# Output of a DFT surrogate

With ML-r2SCAN, we obtain for HfNbV$_5$Cr$_5$ (space group P2$_1$, #4) a shear modulus of 53 GPa.

With ML-r2SCAN, we obtain for Al$_2$SiSe (space group I$\bar{4}$2d, #122) (at a temperature of 300 K) an isotopically pure lattice thermal conductivity of 20.2 W/(m K).